Rough figures, taken from calculations and perturbed at random

compound; symmetry; case; functional; remark; result
wurtzite AlN; P63mc; B_Al-C_N pair; approximate HSE06; B_Al–C_N(+3) has rearranged away from the named sites; thermodynamic +3/+2 level above the valence band 1.34 eV
cubic GaAs; -; one Ga atom in place of a host As atom and B substituting for Ga on neighbouring sites; approximate HSE06; "B_Ga–Ga_As can rearrange into a lower defect; at or just beyond a band edge in HSE06"; location of ε(+2/+1) above the valence band edge 0.25 eV
HfZrO4; Pc; N_O-Ti_Hf pair, an ordered alloy; approximate HSE06; -; -1/-2 level relative to the VBM 4.48 eV
InGaZnO4; P2/m; Li on Zn's site next to Li on Zn's site, an ordered alloy; approximate HSE06; -; E(-1/-2) − E_VBM 1.25 eV
ferroelectric orthorhombic HfO2; -; Mg on Hf's site next to Si on Hf's site; approximate HSE06; "some electrons of Mg_Hf–Si_Hf(-4) may be the host's own; Mg_Hf–Si_Hf(-4) may not be converged"; position of the -3/-4 level above the VBM 5.61 eV
C-type Y2O3; -; interstitial O adjacent to an interstitial H atom; approximate HSE06; -; E(+2/+1) − E_VBM 0.03 eV
h-BN; P63/mmc; O substituting for N with Si substituting for B as its nearest neighbour; approximate HSE06; O_N–Si_B(-2) may not be converged; thermodynamic charge transition level (0/-2) from the valence band 4.94 eV
wurtzite GaN; -; Ca in place of one Ga atom next to Sn in place of one Ga atom; approximate HSE06; -; thermodynamic charge transition level (+1/0) from the valence band 0.37 eV